# Estimates from a network trained on simulations for known or invented materials (not first-principles results)

Crystal	Space group	Functional	Result
RaAuF	Cmcm	ML-r²SCAN+rVV10	plasma frequency 0.8 eV
monoclinic TiY3Te4	P2/c, no. 13	ML-r²SCAN	plasma frequency 2.2 eV
TiPdGe4	Cmmm	ML-r²SCAN	plasma frequency 4.0 eV
monoclinic Au6Zn3Mg2Y	P2/m, no. 10	ML-r²SCAN	plasma frequency 6.0 eV
Y4SiC3	P63/mmc	ML-r²SCAN	plasma frequency 3.1 eV
orthorhombic Ag2Zn7Sc6Ca6Ba3	Cmce, no. 64	ML-r²SCAN	plasma frequency 1.7 eV
RuCoAg4Sn2	P4/mmm	ML-r²SCAN	plasma frequency 3.7 eV
tetragonal Ag3Sn4As8	I-42m, no. 121	ML-r²SCAN, from the Fermi surface	mean intraband plasma frequency 2.9 eV